Formula, Space group, System, Functional, Change of the net moment by a vacancy [μB]
AgGaS₂, "P2₁/m, #11", neutral vacancy on the silver sublattice, ML-r2SCAN, -0.002